ML-r2SCAN+rVV10 predicts that B12Br8INS2 [Fdd2] has a CBM effective mass of 2.10 m_0.
ML-hybrid DFT (HSE06) predicts that amorphous Se-Te-Ge-Ga (26 at.% Te, 14 at.% Ge and 9 at.% Ga, balance Se) (remark: a learned potential made the glass) has an estimated electronic gap not counting tail states of 1.76 eV.
ML-r2SCAN with HSE06 band edges gives La_Ca in Ca2MgGe2O7 [P-42_1m] (in the growth regime where the defect forms most readily) (remark: further charges may be stable) an E_form (E_F at midgap) of -0.75 eV.
ML-DFT (r2SCAN) predicts that W alloyed with Pt (T = 850 K) has a free energy of grain boundary segregation of -1.71 eV.
ML-DFT (r2SCAN) gives Pd3P [P6_3cm] an estimated bandgap of 0.00 eV.
ML-DFT (r2SCAN) gives a dilute Ir solute in Mo [Im-3m] an E_sol relative to the pure solute element of 0.34 eV.
ML-r2SCAN+rVV10 with HSE06 band edges gives P4/mmm FePd(101) on Fm-3m Ba2MgWO6(111) (remark: this method failed a lab check) a Schottky barrier to the conduction band of 0.90 eV.
ML-DFT (r2SCAN) predicts that neutral Va_Sr in TaCo13Pd2Sr4 [P4/mmm] (under strontium-rich conditions) has a defect formation enthalpy ΔH_f of 1.74 eV.
ML-DFT (r2SCAN) gives YSc2(PO4)3 [C2] an electronic part of the relative permittivity (ε_el) of 3.14.
ML-DFT (r2SCAN) gives amorphous Ti80Te13Al7 oxide (remark: a learned potential made the glass) a low-frequency dielectric constant of 27.1.
ML-r2SCAN+rVV10 gives amorphous strontium sodium oxide (Na/(Sr+Na) = 0.41) (remark: a learned potential made the glass) a density of 3.90 g/cm³.
ML-DFT (r2SCAN) predicts that Zr2Mn5Sn3 [Pmn2_1] has a shear modulus of elasticity of 44.9 GPa.